Task: estimate the ML-r2SCAN meta-GGA result for Ca<sub>2</sub>Zn<sub>2</sub>BiP (P6<sub>3</sub>/mmc) (remark: without LO-TO splitting).
Answer: highest Γ-point phonon frequency 307 1/cm

Q: What does ML-r2SCAN+rVV10 give for AlSi2Sb (I-42d)?
A: The isotopically pure average lattice thermal conductivity at 300 K (r2SCAN, BTE) is 38 W/m·K.

Task: estimate the ML-r2SCAN meta-GGA result for Ga3Au on amorphous HfO2 (remark: a learned potential made the glass).
Answer: unrelaxed work of adhesion 0.90 J m⁻²

Task: estimate the ML model of the study of adsorption in HSE06 (starting from r2SCAN's structures) result for the (110) surface of Ru<sub>8</sub>Zn (Cmme).
Answer: O adsorption energy (HSE06) -0.37 eV

Task: estimate the ML-r2SCAN+rVV10 with HSE06 band edges result for the tetragonal CdSnP<sub>2</sub>(110)/tetragonal SnO<sub>2</sub>(100) interface.
Answer: VBO (CdSnP<sub>2</sub> relative to SnO<sub>2</sub>) 2.60 eV

Task: estimate the ML-r2SCAN+rVV10 result for rhombohedral Ni<sub>3</sub>Se<sub>2</sub>(10-11) on trigonal AgScSe<sub>2</sub>(10-10) (remark: this method failed a lab check).
Answer: work of separation W<sub>sep</sub> 0.74 J m⁻²

Task: estimate the ML-r2SCAN+rVV10 result for amorphous 30.2Al<sub>2</sub>O<sub>3</sub>·28.6La<sub>2</sub>O<sub>3</sub>·41.3HfO<sub>2</sub> (remark: a learned potential made the glass).
Answer: ΔE<sub>form</sub> -3.59 eV per atom

Q: What does ML-HSE06 hybrid DFT give for LuScCu2Te3S (P21/c)?
A: The predicted band gap is 0.98 eV.